Surrogate-model predictions

Task: estimate the ML-r2SCAN result for In interstitial in the +3 charge state in polar orthorhombic HfO2.
Answer: rate-limiting migration barrier 2.21 eV